Surrogate-model predictions

ML-r2SCAN+rVV10 predicts that Pm-3m HoTl(111) covered by Pm-3m NbRh₃(111) has an ideal work of separation of 3.4 J/m2.
ML-r2SCAN+rVV10 predicts that Pm-3m lanthanum tristannide (100) covered by P6/mmm LaZn₅(11-21) has an ideal work of separation of 2 J/m2.
ML-r2SCAN+rVV10 predicts that lithium(110) bonded to Sr-terminated orthorhombic perovskite-structured strontium hafnate (101) (remark: this method failed a lab check: a work of adhesion's change between two substrates) has an ideal work of separation of 0.9 J/m2.
ML-r2SCAN+rVV10 predicts that I4/mmm indium(101) covered by Fd-3m YNi₂(111) has an ideal work of separation of 2.8 J/m2.
ML-r2SCAN+rVV10 gives I4/mmm Ba₂ZrO₄(001) covered by Pm-3m YPt₃(111) (remark: this method failed a lab check: work of separation) an ideal work of separation of 1.1 J/m2.
ML-r2SCAN+rVV10 predicts that Ir(001) on AlF3(10−10) (rhombohedral trifluoride structure) (remark: this method failed a lab check: a work of adhesion's change between two substrates) has an ideal work of separation of 0.3 J/m2.
ML-r2SCAN+rVV10 predicts that F-43m HfPdSn(100) on R-3m NaScO2(10-14) has an ideal work of separation of 0.8 J/m2.
ML-r2SCAN+rVV10 gives Pbcn Mo2C(101) on R-3m Ge4As2Te7(0001) (remark: this method failed a lab check: work of separation) an ideal work of separation of 1.8 J/m2.